Estimates from a network trained on simulations for possibly hypothetical materials:

| crystal | symmetry | method | remark | result |
|---|---|---|---|---|
| CCr₄N₂ | Cmcm | ML-r²SCAN | - | single-crystal elastic constant C33 406 GPa |
| YCr3Sn2Pt3O18 | P3m1 | ML-r²SCAN | - | root-mean-square Fermi velocity 0.96 ×10⁵ m/s |
| Fm3̄m strontium sulfide (100)/R3̄m TlErS₂(0001) heterojunction | - | ML-r2SCAN+rVV10 with HSE06 band edges | 4f levels left out | CBO (SrS relative to TlErS₂) 0.32 eV |
| Br₆Cs₂GaSc | R3̄ | ML-r2SCAN+rVV10 | - | effective mass of conduction electrons within the a–b plane 1.75 mₑ |